{"compound": "In₀.₁₂₅Al₀.₅₆₂₅Ga₀.₃₁₂₅N–AlₓGa₁₋ₓN (x = 0.9375) heterointerface, coherently strained to (0001)-oriented AlN", "method": "ML-HSE06 + spin-orbit coupling", "remark": "this method failed a lab check", "electron barrier from the first layer into the second [eV]": 1.15}
{"compound": "GaAs0.125Sb0.875/In0.75Al0.25Sb on In0.5625Al0.4375Sb(001)", "method": "ML-HSE06 + spin-orbit coupling", "remark": "this method failed a lab check", "electron barrier from the first layer into the second [eV]": 0.47}
{"compound": "In₀.₂₅Ga₀.₇₅As₀.₁₈₇₅P₀.₈₁₂₅–AlₓGa₁₋ₓAs (x = 0.4375) heterointerface, coherently strained to (001)-oriented InP", "method": "ML-HSE06 + spin-orbit coupling", "remark": "this method failed a lab check", "electron barrier from the first layer into the second [eV]": 0.18}
{"compound": "AlAs₁₋ₓSbₓ (x = 0.625)–InₓAl₁₋ₓSb (x = 0.1875) heterointerface, coherently strained to (001)-oriented GaSb", "method": "ML-HSE06 + spin-orbit coupling", "remark": "this method failed a lab check", "electron barrier from the first layer into the second [eV]": 0.26}
{"compound": "In₀.₂₅Al₀.₅Ga₀.₂₅Sb–InₓAl₁₋ₓSb (x = 0.4375) heterointerface, coherently strained to (001)-oriented AlAs₀.₁₂₅Sb₀.₈₇₅", "method": "ML-HSE06 + spin-orbit coupling", "remark": "this method failed a lab check", "electron barrier from the first layer into the second [eV]": 0.01}
{"compound": "GaN/In0.0625Al0.25Ga0.6875N on GaN(0001)", "method": "ML-HSE06 + spin-orbit coupling", "remark": "this method failed a lab check", "electron barrier from the first layer into the second [eV]": 0.09}
{"compound": "In0.8125Ga0.1875P/In0.3125Ga0.6875P on GaAs(110)", "method": "ML-HSE06 + spin-orbit coupling", "remark": "this method failed a lab check", "electron barrier from the first layer into the second [eV]": 0.24}
{"compound": "HgₓCd₁₋ₓSe (x = 0.5625)–HgₓMg₁₋ₓSe (x = 0.4375) heterointerface, coherently strained to (001)-oriented InP", "method": "ML-HSE06 + spin-orbit coupling", "remark": "this method failed a lab check", "electron barrier from the first layer into the second [eV]": 0.71}
{"compound": "In₀.₃₁₂₅Ga₀.₆₈₇₅As₀.₃₇₅Sb₀.₆₂₅–AlAs₁₋ₓSbₓ (x = 0.625) heterointerface, coherently strained to (001)-oriented InAs", "method": "ML-HSE06 + spin-orbit coupling", "remark": "this method failed a lab check", "electron barrier from the first layer into the second [eV]": 0.64}
{"compound": "In₀.₀₆₂₅Al₀.₄₃₇₅Ga₀.₅N–InₓGa₁₋ₓN (x = 0.125) heterointerface, coherently strained to (0001)-oriented AlN", "method": "ML-HSE06 + spin-orbit coupling", "remark": "this method failed a lab check", "electron barrier from the first layer into the second [eV]": -0.67}
{"compound": "In₀.₃₇₅Ga₀.₆₂₅P₀.₂₅Sb₀.₇₅–HgₓCd₁₋ₓSe (x = 0.1875) heterointerface, coherently strained to (110)-oriented GaSb", "method": "ML-HSE06 + spin-orbit coupling", "remark": "this method failed a lab check", "electron barrier from the first layer into the second [eV]": -0.50}
{"compound": "InₓGa₁₋ₓAs (x = 0.25)–AlP₁₋ₓSbₓ (x = 0.5625) heterointerface, coherently strained to (001)-oriented InAs", "method": "ML-HSE06 + spin-orbit coupling", "remark": "this method failed a lab check", "electron barrier from the first layer into the second [eV]": 0.74}
{"compound": "ZnₓCd₁₋ₓSe (x = 0.5625)–Cd₀.₁₈₇₅Mg₀.₈₁₂₅Se₀.₈₁₂₅Te₀.₁₈₇₅ heterointerface, coherently strained to (001)-oriented ZnTe", "method": "ML-HSE06 + spin-orbit coupling", "remark": "this method failed a lab check", "electron barrier from the first layer into the second [eV]": 0.67}
{"compound": "InP–InₓGa₁₋ₓAs (x = 0.4375) heterointerface, coherently strained to (001)-oriented AlP₀.₅Sb₀.₅", "method": "ML-HSE06 + spin-orbit coupling", "remark": "this method failed a lab check", "electron barrier from the first layer into the second [eV]": -0.26}
{"compound": "InₓGa₁₋ₓAs (x = 0.4375)–Zn₀.₆₂₅Cd₀.₃₇₅S₀.₃₇₅Se₀.₆₂₅ heterointerface, coherently strained to (001)-oriented Ge₀.₉Sn₀.₁", "method": "ML-HSE06 + spin-orbit coupling", "remark": "this method failed a lab check", "electron barrier from the first layer into the second [eV]": 0.26}
{"compound": "Ga0.25Al0.75As0.375Sb0.625/In0.5Al0.5As on In0.875Al0.125As(001)", "method": "ML-HSE06 + spin-orbit coupling", "remark": "this method failed a lab check", "electron barrier from the first layer into the second [eV]": -0.60}
{"compound": "GaSb–GaAs₁₋ₓSbₓ (x = 0.9375) heterointerface, coherently strained to (001)-oriented In₀.₂₅Al₀.₇₅As", "method": "ML-HSE06 + spin-orbit coupling", "remark": "this method failed a lab check", "electron barrier from the first layer into the second [eV]": -0.02}
{"compound": "In0.6875Ga0.3125P/Hg0.6875Mg0.3125Se0.8125Te0.1875 on In0.25Al0.75As(001)", "method": "ML-HSE06 + spin-orbit coupling", "remark": "this method failed a lab check", "electron barrier from the first layer into the second [eV]": -0.80}
{"compound": "InAs0.5625P0.4375/In0.375Al0.625P on InP(110)", "method": "ML-HSE06 + spin-orbit coupling", "remark": "this method failed a lab check", "electron barrier from the first layer into the second [eV]": 0.47}
{"compound": "GaAs–In₀.₁₈₇₅Ga₀.₈₁₂₅As₀.₀₆₂₅P₀.₉₃₇₅ heterointerface, coherently strained to (110)-oriented GaAs", "method": "ML-HSE06 + spin-orbit coupling", "remark": "this method failed a lab check", "electron barrier from the first layer into the second [eV]": 0.21}
{"compound": "In₀.₅Al₀.₅As₀.₉₃₇₅Sb₀.₀₆₂₅–AlₓGa₁₋ₓAs (x = 0.6875) heterointerface, coherently strained to (001)-oriented GaAs", "method": "ML-HSE06 + spin-orbit coupling", "remark": "this method failed a lab check", "electron barrier from the first layer into the second [eV]": 0.22}
{"compound": "InₓAl₁₋ₓAs (x = 0.0625)–In₀.₄₃₇₅Al₀.₃₇₅Ga₀.₁₈₇₅As heterointerface, coherently strained to (110)-oriented GaAs", "method": "ML-HSE06 + spin-orbit coupling", "remark": "this method failed a lab check", "electron barrier from the first layer into the second [eV]": -0.10}
{"compound": "ZnₓCd₁₋ₓTe (x = 0.0625)–CdS₁₋ₓTeₓ (x = 0.75) heterointerface, coherently strained to (001)-oriented CdTe", "method": "ML-HSE06 + spin-orbit coupling", "remark": "this method failed a lab check", "electron barrier from the first layer into the second [eV]": -0.28}
{"compound": "ZnₓCd₁₋ₓSe (x = 0.5)–In₀.₁₂₅Al₀.₈₇₅As₀.₃₁₂₅Sb₀.₆₈₇₅ heterointerface, coherently strained to (001)-oriented GaSb", "method": "ML-HSE06 + spin-orbit coupling", "remark": "this method failed a lab check", "electron barrier from the first layer into the second [eV]": 0.92}
{"compound": "MgS₁₋ₓSeₓ (x = 0.625)–In₀.₁₈₇₅Ga₀.₈₁₂₅As₀.₉₃₇₅Sb₀.₀₆₂₅ heterointerface, coherently strained to (001)-oriented In₀.₆₈₇₅Ga₀.₃₁₂₅As", "method": "ML-HSE06 + spin-orbit coupling", "remark": "this method failed a lab check", "electron barrier from the first layer into the second [eV]": -1.03}
{"compound": "AlAs₁₋ₓSbₓ (x = 0.875)–InAs₁₋ₓSbₓ (x = 0.0625) heterointerface, coherently strained to (001)-oriented GaSb", "method": "ML-HSE06 + spin-orbit coupling", "remark": "this method failed a lab check", "electron barrier from the first layer into the second [eV]": -1.37}
{"compound": "AlAs/GaAs0.5P0.5 on GaAs(110)", "method": "ML-HSE06 + spin-orbit coupling", "remark": "this method failed a lab check", "electron barrier from the first layer into the second [eV]": 0.09}
{"compound": "InₓAl₁₋ₓP (x = 0.625)–InₓGa₁₋ₓAs (x = 0.1875) heterointerface, coherently strained to (110)-oriented GaAs", "method": "ML-HSE06 + spin-orbit coupling", "remark": "this method failed a lab check", "electron barrier from the first layer into the second [eV]": -0.34}
{"compound": "ZnₓCd₁₋ₓSe (x = 0.4375)–In₀.₄₃₇₅Al₀.₄₃₇₅Ga₀.₁₂₅As heterointerface, coherently strained to (001)-oriented GaAs", "method": "ML-HSE06 + spin-orbit coupling", "remark": "this method failed a lab check", "electron barrier from the first layer into the second [eV]": 0.46}
{"compound": "In₀.₃₇₅Al₀.₆₂₅As₀.₇₅P₀.₂₅–In₀.₁₈₇₅Al₀.₈₁₂₅As₀.₈₁₂₅P₀.₁₈₇₅ heterointerface, coherently strained to (110)-oriented In₀.₅Al₀.₅As₀.₃₁₂₅P₀.₆₈₇₅", "method": "ML-HSE06 + spin-orbit coupling", "remark": "this method failed a lab check", "electron barrier from the first layer into the second [eV]": -0.05}
{"compound": "Zn₀.₂₅Cd₀.₃₁₂₅Mg₀.₄₃₇₅S–GaSb heterointerface, coherently strained to (001)-oriented GaAs", "method": "ML-HSE06 + spin-orbit coupling", "remark": "this method failed a lab check", "electron barrier from the first layer into the second [eV]": 0.10}
{"compound": "MgS–In₀.₁₈₇₅Ga₀.₈₁₂₅As₀.₈₇₅P₀.₁₂₅ heterointerface, coherently strained to (001)-oriented GaAs", "method": "ML-HSE06 + spin-orbit coupling", "remark": "this method failed a lab check", "electron barrier from the first layer into the second [eV]": -0.68}